# Output of a DFT surrogate for possibly hypothetical materials (not first-principles results)

* bilayer GeS: ML-r2SCAN+rVV10 (remark: this method failed a lab check) work of adhesion 0.461 J/m^2
* Mg10Si3Ge2O20 (P-1), (101)-oriented surface: ML-DFT (r2SCAN) E_vac − E_VBM 6.16 eV
* Ge–Hg0.0625Zn0.75Cd0.1875S0.25Se0.75 heterointerface, coherently strained to (001)-oriented Si0.5Ge0.5: ML-HSE06 + SOC (remark: this method failed a lab check) valence band offset E_v(first layer) − E_v(second layer) 1.43 eV
* ScSnSbS5 (P21/m): ML-r2SCAN+rVV10 electron band mass 0.58 m_e
* Au13Sc2Rh5 (P-6): ML-DFT (r2SCAN) modulus of rigidity 37.4 GPa
* Nd6S2BrN4Cl (Pnma): ML-hybrid DFT (HSE06) (remark: 4f levels left out) estimated band gap 2.10 eV
* lead monoselenide (PbSe) (Pnma), paired Se-on-Pb and Pb-on-Se antisites, charge: 0: ML-r2SCAN+rVV10 energy cost of swapping two nearby atoms 3.49 eV
* Rb2Na3Be10Co5S20 (C2/c): ML-hybrid DFT (HSE06) estimated band gap 2.13 eV
* Mn4Nb2Te8ICl4 (C2): ML-r2SCAN+rVV10 estimated band gap 0.00 eV
* β-Al1.5In0.25Ga0.25O3/β-Al0.5In0.25Ga1.25O3 on β-Al0.5In0.25Ga1.25O3(−201): an ML model of a dielectric-dependent hybrid + SOC (remark: this method failed a lab check) conduction band offset E_c(second layer) − E_c(first layer) -0.70 eV
* Ba4Al3Fe3O12 (P-43n): ML-DFT (r2SCAN) (remark: without LO-TO splitting) highest optical phonon frequency at Γ 851 cm⁻¹
* Li2Zn8Fe5TeO20 (Cc): ML-HSE06, on the structure from r2SCAN high-frequency dielectric constant (HSE06) 4.96